Crystal & Theory & Remark & Result \\
\hline
a-Mg$_{0.9}$Sn$_{0.1}$O$_{1.1}$/GaSb gate stack & ML-r2SCAN with hybrid band edges & a learned potential made the glass; this method failed a lab check & ΔE$_{c}$ (Mg$_{0.9}$Sn$_{0.1}$O$_{1.1}$ relative to GaSb) 1.19 eV \\
a-NbNO$_{5}$/4H-SiC gate stack & ML-r2SCAN with hybrid band edges & a learned potential made the glass; this method failed a lab check & ΔE$_{c}$ (NbNO$_{5}$ relative to 4H-SiC) 0.33 eV \\
a-Y$_{0.7}$Ta$_{0.3}$O$_{1.8}$/InGaAs$_{2}$ gate stack & ML-r2SCAN with hybrid band edges & a learned potential made the glass; this method failed a lab check & ΔE$_{c}$ (Y$_{0.7}$Ta$_{0.3}$O$_{1.8}$ relative to InGaAs$_{2}$) 2.67 eV \\
a-Ta$_{0.7}$La$_{0.3}$O$_{2.2}$/GaAs gate stack & ML-r2SCAN with hybrid band edges & a learned potential made the glass; this method failed a lab check & ΔE$_{c}$ (Ta$_{0.7}$La$_{0.3}$O$_{2.2}$ relative to GaAs) 1.55 eV \\
amorphous Nd0.7Tl0.3O1.5 on GaN & ML-r2SCAN with hybrid band edges & a learned potential made the glass; this method failed a lab check; 4f levels left out & ΔE$_{c}$ (Nd$_{0.7}$Tl$_{0.3}$O$_{1.5}$ relative to GaN) 0.55 eV \\
a-Ho$_{0.8}$B$_{0.2}$O$_{0.6}$N$_{0.6}$/GaN gate stack & ML-r2SCAN with hybrid band edges & a learned potential made the glass; this method failed a lab check; 4f levels left out & ΔE$_{c}$ (Ho$_{0.8}$B$_{0.2}$O$_{0.6}$N$_{0.6}$ relative to GaN) 0.92 eV \\
a-Mg$_{0.7}$Ho$_{0.3}$O$_{1.15}$/4H-SiC gate stack & ML-r2SCAN with hybrid band edges & a learned potential made the glass; this method failed a lab check; 4f levels left out & ΔE$_{c}$ (Mg$_{0.7}$Ho$_{0.3}$O$_{1.15}$ relative to 4H-SiC) -0.11 eV \\
a-Sc$_{0.7}$Ta$_{0.3}$O$_{1.8}$/4H-SiC gate stack & ML-r2SCAN with hybrid band edges & a learned potential made the glass; this method failed a lab check & ΔE$_{c}$ (Sc$_{0.7}$Ta$_{0.3}$O$_{1.8}$ relative to 4H-SiC) 0.48 eV \\